Estimates for ideal, clean interfaces

estimated r2SCAN+rVV10 gives Pm-3m LaPb3(100) on P213 CoSi(100) a work of separation of 2.15 J/m^2.